amorphous Ni$_{59}$Ir$_{25}$Ta$_7$W$_9$ alloy | ML-r2SCAN meta-GGA (remark: a learned potential made the glass) | formation energy 0.01 eV/atom
Pnma MoO3(100) on P63mc ZnO(11-20) | ML-r2SCAN+rVV10 with HSE06 band edges | valence offset (film less substrate) -2.18 eV
CaLu$_2$HfSe$_6$ [C2], at 300 kelvin | ML-r2SCAN meta-GGA | isotopically pure lattice thermal conductivity 2.82 W/(m K)
AgMg(110) coating on LiF(001) (rock salt structure) | ML-r2SCAN+rVV10 with HSE06 band edges | electron barrier 5.03 eV
Zr$_3$TiO$_8$ [I-42m], O-site F | ML-r2SCAN with HSE06 band edges (remark: further charges may be stable) | transition level above valence band (+1/0) 4.19 eV
Co2Ga [I4/mmm], (213) surface | ML-r2SCAN meta-GGA | work function 4.52 eV
Si$_3$H$_3$F$_3$N$_4$ [P2$_1$/c] | ML-HSE06 hybrid DFT | predicted band gap 6.31 eV
ZnGa$_2$Se$_4$(100)/Ag$_2$SiO$_3$(010) heterostructure | ML-r2SCAN+rVV10 with HSE06 band edges | valence offset (film less substrate) 0.04 eV
Al(111) coating on SiO$_2$(111) (α-cristobalite structure) | ML-r2SCAN+rVV10 (remark: this method failed a lab check) | work of separation 0.58 J/m²
film of Ta$_2$B on diamond(110) | ML-r2SCAN meta-GGA | interface energy 4.01 J/m²
Ca$_2$PaAs$_3$ [C2/m] | ML-r2SCAN meta-GGA | electron effective mass 1.10 m_e
MgPtAu2 [I-4m2] | ML-r2SCAN meta-GGA | shear modulus 47.4 GPa